These notes report only estimates from a machine-learned model of what the named methods would give, not calculations or measurements. Some random noise has been added.

Note on the Na_i defect at the amorphous Al0.6Si0.4O1.7/Si(001) interface (remark: an idealized interface; a learned potential made the glass): interface segregation energy with ML-r2SCAN is -3.5 eV.
Using ML-r2SCAN, we find that the segregation energy (final minus initial energy as the dopant leaves the semiconductor interior for the best interface site) for an extra Au atom between lattice sites sitting between the Ir film and the Si(111) surface (remark: an idealized interface) is about -2.72 eV.
With ML-r2SCAN, the segregation energy (final minus initial energy as the dopant leaves the semiconductor interior for the best interface site) for a single S interstitial at the junction of Zr3Si2 and Ge(110) (remark: an idealized interface) is about -1.64 eV.
In the case of P on a host lattice site at the amorphous Zr0.7La0.3O1.85/Si(001) interface (remark: an idealized interface; a learned potential made the glass), the dopant segregation energy (best interface site relative to the semiconductor interior, negative if the interface is preferred) from ML-r2SCAN is -0.4 eV.
ML-r2SCAN predicts the segregation energy per atom (most stable interface position minus a position inside the semiconductor) for the Tl/Ge(001) interface with Cl at an interstitial site (remark: an idealized interface) to be about -3.2 eV.
Based on ML-r2SCAN, the best-site segregation energy for the N-on-Si substitution at the interface between Mg and Si(111) (remark: an idealized interface) is estimated at -2.52 eV.
Result for an extra Hf atom between lattice sites in the interfacial region of amorphous Mg0.8Al0.2O1.1/Si(001) (remark: an idealized interface; a learned potential made the glass), ML-r2SCAN level, bulk-to-interface segregation energy: -0.4 eV.
Evaluating the best-site segregation energy for the Mo3Ge (A15)/Si(001) interface with interstitial Sc (remark: an idealized interface) with ML-r2SCAN gives about -3.17 eV.
The value we adopt for the ML-r2SCAN segregation energy of a single B atom replacing Si at the interface of CuTe on Si(001) (remark: an idealized interface) is about -0.9 eV.
At the ML-r2SCAN level, the interfacial segregation energy for Sb on the Ge sublattice at the interface of Ge(001) with an overlayer of Ti5Si3 (Mn5Si3 type) (remark: an idealized interface) is about -1.6 eV.
Note that the ML-r2SCAN best-site segregation energy for an interstitial Nb atom sitting between the Ti2Pd film and the Ge(111) surface (remark: an idealized interface) is -2.86 eV.
